- Dy2IrSN2O (P1), (100) surface: ML-r2SCAN+rVV10 surface energy γ 1.36 J/m^2
- NbPd6Be(110) surface (Pm-3m, No. 221): ML-r2SCAN surface energy γ 1.87 J/m^2
- CaInGaS4(100) surface (I-4, No. 82): ML-r2SCAN+rVV10 surface energy γ 0.53 J/m^2
- NdAu2Si (Pnma), (201) surface: ML-r2SCAN surface energy γ 1.01 J/m^2
- Er4CdS2(023) surface (Cmcm, No. 63): ML-r2SCAN surface energy γ 1.08 J/m^2
- Ba3LaSn4O12(211) surface (Im-3m, No. 229): ML-r2SCAN surface energy γ 0.98 J/m^2
- ordered Tl2Te0.5S2.5(10-1) surface (Pm, No. 6): ML-r2SCAN+rVV10 surface energy γ 0.28 J/m^2
- PbZn(BO3)2(0001) surface (R-3, No. 148): ML-r2SCAN+rVV10 surface energy γ 1.06 J/m^2
- In5Pb3(10-11) surface (P321, No. 150): ML-r2SCAN surface energy γ 0.33 J/m^2
- LiNi16Ge15(10-2) surface (Pm, No. 6): ML-r2SCAN surface energy γ 1.40 J/m^2
- Mo3CoBe3B2 (P-62m), (10-12) surface: ML-PBEsol surface energy γ 3.32 J/m^2
- Ni16TiSi15O48 (P-1), (1-10) surface: ML-r2SCAN surface energy γ 1.34 J/m^2
- TlGa8In7As16(112) surface (I-42m, No. 121): ML-r2SCAN surface energy γ 0.66 J/m^2
- Ca8Zn7SnO16(110) surface (Cm, No. 8): ML-r2SCAN surface energy γ 0.92 J/m^2
- Ca5Si7(001) surface (Cmcm, No. 63): ML-r2SCAN surface energy γ 0.74 J/m^2
- Mo3Cu(221) surface (Pm-3n, No. 223): ML-r2SCAN surface energy γ 2.92 J/m^2
- Co2Cr3O12(0001) surface (P-3, No. 147): ML-r2SCAN surface energy γ 0.19 J/m^2
- La4TiTa3O12 (Cmmm), (010) surface: ML-r2SCAN surface energy γ 1.19 J/m^2
- ZnGa2O4(201) surface (Pnma, No. 62): ML-r2SCAN+U surface energy γ 1.35 J/m^2
- Sr4CaMg(101) surface (P4/mmm, No. 123): ML-r2SCAN surface energy γ 0.46 J/m^2
- Zr4Os2As(211) surface (Fd-3m, No. 227): ML-r2SCAN surface energy γ 1.85 J/m^2
- AgH2As3O9 (P-1), (100) surface: ML-r2SCAN surface energy γ 0.24 J/m^2
- Bi5PtRh7S4O (P21), (012) surface: ML-r2SCAN surface energy γ 0.76 J/m^2
- Zr6C2N(201) surface (C2/m, No. 12): ML-r2SCAN surface energy γ 2.00 J/m^2